Values estimated by a neural network for real and hypothetical materials (not first-principles results):

## β-Al0.25Ga1.75O3/β-Al1.25In0.25Ga0.5O3 on β-In0.5Ga1.5O3(010)
an ML model of a dielectric-dependent hybrid + spin-orbit coupling results
remark: this method failed a lab check
electron barrier from the first layer into the second: 0.52 eV